Estimates, from a fitted model

Columns: ML-estimated ionisation potential [eV]; ML-estimated isotropic shear modulus [GPa]; ML-estimated bulk modulus [gigapascals]; ML-estimated enthalpy of formation ΔH_f [eV/atom]
HC<sub>3</sub>OCl<sub>2</sub>N 6.82 4.77 9 -0.17
ordered In<sub>0.75</sub>Ga<sub>0.25</sub>Sb 4.81 24.3 49 -0.15
Br<sub>4</sub>Zr 7.73 6.2 11 -1.6
Gd<sub>2</sub>SiBr<sub>2</sub> 4.78 18.0 30 -1.6
NiZnSF 6.16 34.4 90 -1.2
Cs2BeCl4 7.53 6.4 14 -2.2
C<sub>6</sub>H<sub>4</sub>N<sub>4</sub>Se 6.77 5.1 10 0.26
Cu<sub>0.07</sub>Cd<sub>0.93</sub>S 6.37 18.4 60 -0.71
Sn2PbSe5 5.81 17.3 33 -0.43
Pd<sub>0.9</sub>Co<sub>0.1</sub>Cl<sub>2</sub> 7.07 8.8 20 -0.68
Ba<sub>2</sub>CuS<sub>3</sub> 4.26 24.9 50 -1.7
Sr<sub>3</sub>AlPdO<sub>6</sub> 4.69 67 130 -2.7
Tl1.9Sb0.1Se 4.45 9.0 22 -0.31
cubic InAs<sub>0.94</sub>Sb<sub>0.06</sub> (F-43m, no. 216) 5.29 28.2 58 -0.28
CoPO<sub>3</sub> 6.71 47.2 90 -2.0
SrSnH<sub>6</sub>CO<sub>3</sub> 5.92 14.0 25 -1.1
Tl<sub>6</sub>Pb<sub>3</sub>I<sub>2</sub>Br<sub>10</sub> 6.49 8.2 18 -0.9
RbVHF 3.20 19.6 32 -1.4
TeBr<sub>2</sub> (tellurium(II) bromide) 6.25 7.5 13 -0.32
Pb0.3Sn0.7Se (Fm-3m) 4.71 26.4 52 -0.45
Li<sub>9</sub>InP<sub>4</sub> 4.15 31.6 38 -0.74
In0.03Al0.97As 5.88 41.6 73 -0.57
Rb3ScSi2Br6Cl8 7.21 5.2 10 -1.7
CuNiSeF 5.44 29.7 90 -1.0
RbCdC<sub>3</sub>N<sub>3</sub>O<sub>3</sub> 7.22 10.5 21 -0.76
Te<sub>0.8</sub>PSe<sub>0.2</sub> 5.09 15.0 30 -0.03
BeGa<sub>2</sub>SiSb<sub>2</sub>As<sub>2</sub> 5.11 43.6 71 -0.20
ZrS1.46Se0.54 6.68 25.5 38 -1.7
ZrTe<sub>0.59</sub>Se<sub>1.41</sub> 5.65 22.3 36 -1.4
C<sub>14</sub>H<sub>9.96</sub>Al<sub>0.04</sub> 5.41 5.7 9 0.07
K3RhCl6 5.96 8.5 18 -1.7
BaAgOF 5.00 21.6 60 -2.3